| Formula | Symmetry | Theory | Elastic constant C33 [GPa] |
|---|---|---|---|
| Ca2Ti13NbAl4N6 | Fmmm | ML-r2SCAN meta-GGA | 243 |